# Output of a DFT surrogate for known or invented materials (not simulated directly)

- Ca2CuCl5 in P-1: ML-r2SCAN+rVV10 shear modulus 10.4 GPa
- Mg3Ta deposited on amorphous ZrO2, with 2 interfacial O atoms per nm²: ML-r2SCAN (remark: a learned potential made the glass) unrelaxed work of separation 2.82 J/m²
- CsYAs2Se7 in C2: ML-r2SCAN+rVV10 mean electron effective mass 0.53 m_e
- Rb13Se in P-1: ML-r2SCAN+rVV10 bulk modulus 8.0 GPa
- (201)-oriented K2IrO4 surface in C2/m, from the bulk band edges: ML-r2SCAN ionization energy 4.27 eV
- glassy Zn8B5Se87 (at.%): ML-r2SCAN+rVV10 (remark: a learned potential made the glass) formation energy -0.06 eV/atom
- crystalline CuIr on amorphous ZrO2: ML-r2SCAN (remark: a learned potential made the glass; this method failed a lab check) effective work function 4.76 eV
- ScNbSi in P4/nmm: ML-r2SCAN plasma frequency 3.65 eV
- (210)-oriented PdAuZnIn surface in F-43m: ML-r2SCAN surface energy 1.03 J/m2
- Pm-3m RuAl(110)/Pnma LaRhO3(001): ML-r2SCAN+rVV10 with HSE06 band edges (remark: this method failed a lab check) electron barrier 0.82 eV
- amorphous Hf47Ta33Si20 oxide: ML-r2SCAN+rVV10 (remark: a learned potential made the glass) density 7.29 g/cm³
- 1L α-In2Se3 (tetrahedral In down)/Re(0001) interface: ML-r2SCAN+rVV10 unrelaxed work of separation 3.04 J/m²
- Ba7MgRu16O48 in P31m: ML-r2SCAN shear modulus 33.8 GPa
- (C3H5ON2)(NO3) in Cc: ML-r2SCAN (remark: without LO-TO splitting) highest zone-center phonon frequency 3453 cm-1
- Ti4AlO2 in P63/mmc: ML-r2SCAN shear modulus 105 GPa
- La3As2S in P6_3/m: ML-r2SCAN estimated band gap 0.00 eV
- YBi7Te8Se4 in P212121: ML-HSE06 estimated band gap 1.03 eV
- CaMnIrO6 in Cm: ML-r2SCAN bulk modulus 111 GPa
- Cs4Rb6Ag5Bi3Sb2 in Cmcm, at 300 K: ML-r2SCAN+rVV10 isotopically pure lattice thermal conductivity 0.34 W/(m K)
- (110)-oriented MgSnN2 surface in I-42d, from the bulk band edges: ML-r2SCAN ionization energy 5.68 eV
- HgCd3S4 in P-43m, Cd–Hg exchange defect, charge: 0: ML-r2SCAN+rVV10 energy to exchange two nearby atoms -0.04 eV
- (010)-oriented BiGa2Sb3 surface in Cc: ML-r2SCAN+rVV10 ionization energy 4.52 eV
- InAlP (In fraction 0.3125)/GaAsP (P fraction 0.3125), strained to GaAs (110): ML-HSE06 + SOC (remark: this method failed a lab check) hole barrier from the first layer into the second -0.72 eV
- amorphous Si41Ta33La26 oxide: an ML model of a learned potential density 5.21 g/cm³